Surrogate-model predictions

Task: estimate the surrogate r²SCAN+rVV10 result for the trigonal Te(101̄0)/tetragonal Ba₂ZnN₂(001) interface.
Answer: work of separation 0.65 J/m^2

Q: What does surrogate r²SCAN+rVV10 give for I4/mmm Pa(110) on Pnma PdGe(011)?
A: The work of separation is 3.18 J/m^2.

Q: What does surrogate r²SCAN+rVV10 give for the TaN(101̄1) [P6̄2m]/orthorhombic Mo₂C(101) interface?
A: The work of separation is 3.67 J/m^2.

Q: What does surrogate r²SCAN+rVV10 give for the tetragonal CuAu(001)/trigonal Ti₂O(0001) interface?
A: The work of separation is 4.03 J/m^2.